Surrogate-model predictions for possibly hypothetical materials (not simulated directly).

melt-quenched amorphous Sb$_{56}$Te$_{17}$Se$_{27}$ (at.%)
functional: ML-r2SCAN
remark: a learned potential made the glass
static relative permittivity: 42

SrZrO$_{3}$/Ca$_{0.5}$Sr$_{0.5}$ZrO$_{3}$ heterojunction grown on SrTiO$_{3}$(001)
functional: an ML model of a dielectric-dependent hybrid with spin–orbit coupling
remark: this method failed a lab check
conduction band offset E$_{c}$(second layer) − E$_{c}$(first layer): 0.1 eV